Estimated by a model fitted to DFT

surrogate HSE06 run on cubic In2O3, Lu on In's site next to N on O's site finished: binding energy for E_F pinned at the host's own trapped hole's level = -0.27 eV
surrogate HSE06 run on 4H-SiC, complex of substitutional B on the Si site and the Be interstitial at nearest-neighbour separation finished: binding energy (positive if they attract) (between neutral defects) = 3.38 eV
ML-HSE06 run on baddeleyite-type HfO2, substitutional lutetium on the hafnium sublattice next to a sodium atom at an interstitial site finished: E_B (neutral) = 5.35 eV
ML-estimated HSE06 run on α-quartz SiO2, Br on O's site next to interstitial H finished: binding energy (attraction positive) for Br_O(+1) + H_i(-1) → Br_O–H_i(0) = 2.78 eV
surrogate HSE06 run on α-Al2O3, Ba_Al-Si_Al pair finished: binding energy for all-neutral constituents = 6.9 eV
ML-estimated HSE06 run on InGaZnO4 [P2/m], complex of substitutional Mg on the In site and substitutional Ta on the Ga site at nearest-neighbour separation, an ordered alloy finished: binding energy for all-neutral constituents = 3.2 eV
ML-predicted HSE06 run on wurtzite AlN [P63mc], Be_Al-Ni_i pair finished: energy gain upon Be_Al(-1) + Ni_i(0) → Be_Al–Ni_i(-1) = 0.51 eV
ML-estimated HSE06 run on cubic BN, first-neighbour pair formed by Sc substituting for B and a single B vacancy finished: E_B (neutral) = 1.26 eV